Machine-learning estimates, not calculations

Formula; Space group; Case; Theory; Remark; Result
cubic BN; -; F–Sc complex (F_N–Sc_B); ML-estimated HSE06; -; E_bind (neutral pair from neutral constituents, positive if bound) 1.93 eV
alpha-quartz SiO2; #154; Se–Li complex (Se_O–Li_i); estimated HSE06; -; E_bind ((Se_O–Li_i)^-1 formed from Se_O^0 + Li_i^-1, positive if bound) 1.12 eV
bixbyite In2O3; -; Y–vacancy complex (Y_In–V_In); estimated HSE06; -; E_bind ((Y_In–V_In)^+1 formed from Y_In^0 + V_In^+1, positive if bound) 0.35 eV
monoclinic ZrO2; -; Nb–N complex (Nb_Zr–N_i); surrogate HSE06; -; E_bind ((Nb_Zr–N_i)^+4 formed from Nb_Zr^+1 + N_i^+3, positive if bound) 0.03 eV
wurtzite AlN; P63mc; Na on Al's site next to interstitial N; ML-HSE06; shallow levels aren't counted; (0/-1) acceptor level above the valence band 1.83 eV
ceria (CeO2); #225; P–Li complex (P_O–Li_i); ML-HSE06; -; E_bind ((P_O–Li_i)^+2 formed from P_O^+1 + Li_i^+1, positive if bound) 0.24 eV
Ga2O3; #12; Ni hopping between interstitial positions, β-phase, charge state 0; estimated r²SCAN; -; migration barrier 0.33 eV
A-type La2O3; -; As–Ge complex (As_O–Ge_La); estimated HSE06; -; E_bind (neutral pair from neutral constituents, positive if bound) 3.18 eV